Estimates for ideal, clean interfaces

Q: What does estimated r2SCAN+rVV10 give for Cr(110)/KMgF3(110) (remark: this method failed a lab check: a work of adhesion's change between two substrates)?
A: The ideal work of separation is 0.83 J m⁻².